At the ML-r2SCAN level, Yb$_2$In$_8$As$_2$Pd$_9$ [P$\bar{6}$2m] shows a longitudinal sound speed of 3.89 km/s.